These calculated values have been blurred a little, so none is exact.

Result for Sn on Hf's site next to interstitial F in monoclinic HfO2 (P21/c) (remark: Sn_Hf–F_i can rearrange into a lower defect; the host may rearrange around F_i(0); F_i can rearrange into a lower defect), approximate HSE06 hybrid DFT level, complex binding energy for neutral pair from neutral constituents (energy cost of separating the pair): about -0.07 eV.
For Zn on Ga's site next to a vacancy of Ga in zinc-blende GaAs (F-43m) (remark: Zn_Ga–v_Ga(0) can rearrange into a lower defect; the host may rearrange around Zn_Ga–v_Ga(0); Zn_Ga–v_Ga can rearrange into a lower defect; v_Ga can rearrange into a lower defect), the approximate HSE06 hybrid DFT complex binding energy for neutral pair from neutral constituents (energy cost of separating the pair) is 0.73 eV.
As for a pair made of Al at the Ga position and Al at the Ga position (AlGa–AlGa) in wurtzite gallium nitride, the complex binding energy for neutral pair from neutral constituents (energy cost of separating the pair) with approximate HSE06 hybrid DFT comes out at 0.03 eV.
The approximate HSE06 hybrid DFT number for the complex binding energy for neutral pair from neutral constituents (energy cost of separating the pair) of B on C's site next to interstitial H in 3C-SiC (F-43m) is 3.84 eV.
Based on approximate HSE06 hybrid DFT, the complex binding energy for neutral pair from neutral constituents (energy cost of separating the pair) for a pair made of C at the O position and Ga at the Al position (CO–GaAl) in α-aluminum oxide (R-3c) is estimated at about 0.58 eV.
[approximate HSE06 hybrid DFT] The complex binding energy for neutral pair from neutral constituents (energy cost of separating the pair) for F on S's site next to Ta on Mo's site in 2H-MoS2 (P63/mmc) is 1.19 eV.
Q: What is the approximate HSE06 hybrid DFT complex binding energy for neutral pair from neutral constituents (energy cost of separating the pair) for a pair made of substitutional In and substitutional S (InSi–SSi) in diamond cubic silicon (Fd-3m)? A: about 1.97 eV.
Within approximate HSE06 hybrid DFT, the complex binding energy for neutral pair from neutral constituents (energy cost of separating the pair) for Bi on Ge's site next to S on Ge's site in diamond-cubic Ge (Fd-3m) (remark: a level of Bi_Ge–S_Ge(0) may be missing) comes to about 1.46 eV.
For Be on Ga's site next to S on N's site in wurtzite GaN (P63mc), the complex binding energy for neutral pair from neutral constituents (energy cost of separating the pair) expected from approximate HSE06 hybrid DFT is about 4.35 eV.
